# Properties predicted by machine learning for materials that may not exist (not first-principles results)

At the ML-r²SCAN+rVV10 level, C15H15NO6 [P21] shows a splitting of the top two valence bands of 0.002 eV. At the ML-r2SCAN level, LiRu2GeC [Cmcm] shows a R at λ = 550 nm of 48.5 %. At the ML-r2SCAN level, Sr4AgIn3 [P4/mmm] shows an interband contribution to ε2 at 3 eV of 5.51. At the ML-r2SCAN level, Zr4InC2Sb [Pm] shows a bulk modulus of 123 GPa. At the ML-r2SCAN level, CsLiMgH4 [P-6] shows a phonon free energy at 50 K of 104.8 meV per atom. At the ML-r²SCAN with spin–orbit coupling level, CsNdYSb3O11 [P21/c] shows a spin-splitting parameter α of the valence band of 0.0000 eV Å. According to ML-r2SCAN, Sr3Cu3Ru7C4 [Cmme] has a Fermi-level spin polarization magnitude of 2.2 %. According to ML-DD-RSH-CAM, a magnesium dopant on a gallium site (Mg_{Ga}) in ordered Ga0.5Al0.5Sb [R3m] (remark: further charges may be stable) has an acceptor level (0/-) below Ec of 1.08 eV. At the ML-r²SCAN with spin–orbit coupling level, Sr3Mo2O9 [R-3c] shows a spin-splitting strength α in the conduction band of 0.0000 eV Å. According to ML-HSE06, Co on Cu's site in Cu2CdGeSe3S [Cm] (remark: further charges may be stable) has a donor level (+/0) below Ec of 0.17 eV. At the ML-HSE06 level, NaMnBO3 [P-6] shows a sub-gap reflectivity R of 0.0620. According to ML-r2SCAN, Ba3VSe5 [P4/nmm] has a net magnetization of 0.038 T.